Estimates from a network trained on simulations for real and hypothetical materials (not first-principles results):

formula & functional & remark & E [GPa] \\
\hline
73.8SiO$_2$–23.6ZrO$_2$–2.6Ta$_2$O$_5$ glass (mol%) & ML-r2SCAN+rVV10 & a learned potential made the glass & 68 \\
amorphous Al84Y16 oxide & ML-r2SCAN+rVV10 & a learned potential made the glass & 143 \\
79.8In$_2$O$_3$–12.5P$_2$O$_5$–7.7SrO glass (mol%) & ML-r2SCAN+rVV10 & a learned potential made the glass & 94 \\
Si$_{0.87}$Al$_{0.1}$B$_{0.03}$O$_{0.85}$N$_{0.724}$ glass & ML-r2SCAN+rVV10 & a learned potential made the glass & 154 \\
amorphous Al61B28Si11 oxide & ML-r2SCAN+rVV10 & a learned potential made the glass & 107 \\
74.2HfO$_2$–14.5Al$_2$O$_3$–11.3Sc$_2$O$_3$ glass (mol%) & ML-r2SCAN+rVV10 & a learned potential made the glass & 150 \\
75HfO$_2$–20SiO$_2$–5SrO glass (mol%) & ML-r2SCAN+rVV10 & a learned potential made the glass & 123 \\
As$_{17}$Se$_{59}$Bi$_{24}$ glass & ML-r2SCAN+rVV10 & a learned potential made the glass & 19.4 \\
Ge$_{11}$Se$_{65}$Si$_{24}$ glass & ML-r2SCAN+rVV10 & a learned potential made the glass & 12.9 \\
53In$_2$O$_3$–36Ga$_2$O$_3$–11Al$_2$O$_3$ glass (mol%) & ML-r2SCAN+rVV10 & a learned potential made the glass & 113 \\
51.5B$_2$O$_3$–48.5SrO glass (mol%) & ML-r2SCAN+rVV10 & a learned potential made the glass & 51.1 \\
61.1SiO$_2$–16B$_2$O$_3$–13.9Al$_2$O$_3$–9Ta$_2$O$_5$ glass (mol%) & ML-r2SCAN+rVV10 & a learned potential made the glass & 60 \\
amorphous Zn51Si37W12 oxide & ML-r2SCAN+rVV10 & a learned potential made the glass & 67 \\
C$_{76}$H$_{24}$ glass (density 2.547 g/cm³) & ML-r2SCAN+rVV10 & a learned potential made the glass & 416 \\
Ga$_5$Ge$_{13}$Te$_{82}$ glass & ML-r2SCAN+rVV10 & a learned potential made the glass & 20.0 \\
As$_{13}$Sb$_{28}$Se$_{27}$Te$_{32}$ glass & ML-r2SCAN+rVV10 & a learned potential made the glass & 19.6 \\
amorphous Sn44Al40Hf16 oxide & ML-r2SCAN+rVV10 & a learned potential made the glass & 148 \\
amorphous Hf54Te31Zr15 oxide & ML-r2SCAN+rVV10 & a learned potential made the glass & 96 \\
57.5La$_2$O$_3$–33.3SiO$_2$–9.2P$_2$O$_5$ glass (mol%) & ML-r2SCAN+rVV10 & a learned potential made the glass & 75 \\
Zr$_{0.89}$B$_{0.11}$O$_{1.184}$N$_{0.507}$ glass & ML-r2SCAN+rVV10 & a learned potential made the glass & 142 \\
amorphous N81Sr16Ba3 oxide & ML-r2SCAN+rVV10 & a learned potential made the glass & 36.4 \\
48.3TiO$_2$–39.3WO$_3$–12.4La$_2$O$_3$ glass (mol%) & ML-r2SCAN+rVV10 & a learned potential made the glass & 68 \\
69.7SnO$_2$–27.7MgO–2.6B$_2$O$_3$ glass (mol%) & ML-r2SCAN+rVV10 & a learned potential made the glass & 127 \\
glassy Fe$_{63}$Ti$_{27}$Zr$_{10}$ & ML-DFT-r2SCAN & a learned potential made the glass; the modulus is about 15% above a fully relaxed glass's & 112 \\